Estimates, from a fitted model

# ML-estimated elastic constant C11 [GPa]; ML-estimated shear modulus [GPa]
TmNi2P2C = 280 77
Nb2ORh2Y = 310 70
Ti0.5Ir0.5C0.91 (titanium iridium carbide) = 410 120
K1.81Na0.19O (potassium sodium oxide) = 63 14
TaTiP (tantalum titanium phosphide) = 340 110
ErCl4 (erbium chloride) = 33 8
Sc2Ni2P3 (scandium nickel phosphide) = 250 80
Eu2B5F21 = 56 17